# Neural-network predictions for real and hypothetical materials

ML-DFT-r2SCAN predicts that Ni4Te4AsPd3 [Pca21] has an estimated VBM–CBM gap of 0.00 eV.
ML-r2SCAN+rVV10 predicts that C6H9NO7S [P-1] has an estimated VBM–CBM gap of 3.11 eV.
ML-DFT-r2SCAN gives MgAg3Au4 [Pmma] an estimated VBM–CBM gap of 0.00 eV.
ML-DFT-r2SCAN predicts that Bi2CdSnO6 [Pc] has an estimated VBM–CBM gap of 3.13 eV.
ML-DFT-r2SCAN predicts that La3YIn3O5 [P4/mmm] has an estimated VBM–CBM gap of 0.00 eV.
ML-DFT-r2SCAN gives MnPtSi2 [P21/m] an estimated VBM–CBM gap of 0.00 eV.
ML-DFT-r2SCAN predicts that ScCdIO6 [P312] has an estimated VBM–CBM gap of 2.56 eV.
ML-DFT-PBEsol gives Re4Ge7 [P-4c2] an estimated VBM–CBM gap of 0.52 eV.
ML-r2SCAN+rVV10 predicts that Li2TeSeS2 [Cmc21] has an estimated VBM–CBM gap of 1.80 eV.
ML-DFT-r2SCAN predicts that Zr3NbSn2C2 [I4mm] has an estimated VBM–CBM gap of 0.00 eV.
ML-DFT-r2SCAN gives V3Ni4Cu [I4/mmm] an estimated VBM–CBM gap of 0.00 eV.
ML-r2SCAN+rVV10 gives NH4In4IBr4 [P-4] an estimated VBM–CBM gap of 1.78 eV.